Machine-learning estimates, not calculations

According to ML-estimated HSE06, substitutional Ta on the Hf site with Sc at a site normally held by Hf as its nearest neighbour in monoclinic HfO2 has a neutral complex dissociation energy of 4.29 eV.

According to ML-HSE06, the 1NN complex of Cl on the C sublattice with the Cl-on-C substitution in 4H-SiC has an energy released by the reaction Cl_C(+1) + Cl_C(+1) → Cl_C–Cl_C(+2) of 0.76 eV.

According to ML-HSE06, a manganese atom occupying an aluminum site paired with zirconium at an aluminum site in theta-Al2O3 (space group C2/m) (remark: shallow levels aren't counted) has a transition level above valence band (+2/+1) of 1.28 eV.

According to surrogate hybrid DFT (HSE06), Pd on Si's site next to vanadium (V, which isn't a vacancy) on Si's site in diamond cubic Si (space group Fd-3m) has an E_bind (energy released on pairing) for (Pd_Si-vanadium_Si)^{-} formed from Pd_Si^{-} + vanadium_Si^{0} of 1.14 eV.